Surrogate-model predictions

Q: What does ML-predicted r2SCAN give for Zr interstitial carrying total charge +4 in BAs (zinc-blende)?
A: The migration barrier is 2.79 eV.

Q: What does estimated HSE06 give for mobile interstitial As carrying total charge +3 in ZnTe (zinc-blende)?
A: The rate-limiting migration barrier is 1.14 eV.